Surrogate-model predictions

{"compound": "orthorhombic GeS(100)/tetragonal RbN3(001) junction", "method": "ML-predicted r2SCAN+rVV10", "work of separation [J/m²]": 0.22}
{"compound": "R32 Ni3Se2(01-12) on Fm-3m K2Te(110)", "method": "ML-predicted r2SCAN+rVV10", "remark": "this method failed a lab check: work of separation", "work of separation [J/m²]": 0.47}
{"compound": "Pm-3m NdZn(110) on Pm-3m BaZrO3(110)", "method": "ML-predicted r2SCAN+rVV10", "remark": "this method failed a lab check: work of separation", "work of separation [J/m²]": 1.39}
{"compound": "Co(0001) on N-ended Ti3AlN(111) (antiperovskite structure)", "method": "ML-predicted r2SCAN+rVV10", "remark": "this method has passed no lab check, and failed one on pairs that react", "work of separation [J/m²]": 3.69}
{"compound": "tetragonal Nb5Te4(110)/cubic CaS(100) junction", "method": "ML-predicted r2SCAN+rVV10", "remark": "this method failed a lab check: work of separation", "work of separation [J/m²]": 0.32}
{"compound": "tetragonal GeO2(100)/orthorhombic OsAs2(101) junction", "method": "ML-predicted r2SCAN+rVV10", "work of separation [J/m²]": 1.09}
{"compound": "Pca21 HfO2(110) on Cc Cu2SiS3(010)", "method": "ML-predicted r2SCAN+rVV10", "work of separation [J/m²]": 1.7}
{"compound": "Cr(110) on top of SiC(110) (zinc blende type)", "method": "ML-predicted r2SCAN+rVV10", "remark": "this method failed its lab check", "work of separation [J/m²]": 3.85}
{"compound": "hexagonal Nb2AlC(0001)/trigonal BaMg2Sb2(0001) junction", "method": "ML-predicted r2SCAN+rVV10", "remark": "this method failed a lab check: work of separation", "work of separation [J/m²]": 2.22}
{"compound": "NiAl(110) on CaCO3(10−14) (calcite structure)", "method": "ML-predicted r2SCAN+rVV10", "remark": "this method failed a lab check: a work of adhesion's change between two substrates", "work of separation [J/m²]": 0.64}
{"compound": "cubic AlP(110)/orthorhombic KAs(001) junction", "method": "ML-predicted r2SCAN+rVV10", "work of separation [J/m²]": 0.4}
{"compound": "hexagonal Mg(10-10)/orthorhombic Sr2Si(100) junction", "method": "ML-predicted r2SCAN+rVV10", "remark": "this method failed a lab check: work of separation", "work of separation [J/m²]": 0.93}
{"compound": "cubic TiNiSn(110)/orthorhombic Sr3GeO(100) junction", "method": "ML-predicted r2SCAN+rVV10", "work of separation [J/m²]": 1.52}
{"compound": "L12 NbRh3(100)/cubic YMg(110) junction", "method": "ML-predicted r2SCAN+rVV10", "work of separation [J/m²]": 3.98}
{"compound": "tetragonal MoSi2(110)/tetragonal Sn(110) junction", "method": "ML-predicted r2SCAN+rVV10", "work of separation [J/m²]": 1.81}
{"compound": "orthorhombic Ir3Si4(100)/hexagonal LaSeF(10-10) junction", "method": "ML-predicted r2SCAN+rVV10", "remark": "this method failed a lab check: work of separation", "work of separation [J/m²]": 0.82}